amorphous Zn57Si43 oxynitride with 50% N; ML-r2SCAN meta-GGA (remark: a learned potential made the glass); static dielectric constant: 10.4
a-(Ta2O5)0.504(ZnO)0.211(SiO2)0.165(HfO2)0.12; ML-r2SCAN meta-GGA (remark: a learned potential made the glass); static dielectric constant: 15.9
a-W24Si76 (at.%); ML-r2SCAN meta-GGA (remark: a learned potential made the glass); static dielectric constant: 17.6
amorphous Cu54Ba39Si7 oxide; ML-r2SCAN meta-GGA (remark: a learned potential made the glass); static dielectric constant: 13.4
a-Ge21Si58Se21 (at.%); ML-r2SCAN meta-GGA (remark: a learned potential made the glass); static dielectric constant: 14.2
a-(SiO2)0.585(ZnO)0.351(Y2O3)0.064; ML-r2SCAN meta-GGA (remark: a learned potential made the glass); static dielectric constant: 7.9
a-(CaO)0.551(Ga2O3)0.246(In2O3)0.203; ML-r2SCAN meta-GGA (remark: a learned potential made the glass); static dielectric constant: 13.3
a-(PbO)0.667(Al2O3)0.227(La2O3)0.107; ML-r2SCAN meta-GGA (remark: a learned potential made the glass); static dielectric constant: 17.0
amorphous B88Ba12 oxide; ML-r2SCAN meta-GGA (remark: a learned potential made the glass); static dielectric constant: 5.51
a-B0.55Y0.31Sc0.14O1.186N0.209; ML-r2SCAN meta-GGA (remark: a learned potential made the glass); static dielectric constant: 11.4
amorphous Hf52B48 oxynitride with 30% N; ML-r2SCAN meta-GGA (remark: a learned potential made the glass); static dielectric constant: 13.8
a-(SiO2)0.462(CaO)0.382(P2O5)0.156; ML-r2SCAN meta-GGA (remark: a learned potential made the glass); static dielectric constant: 6.68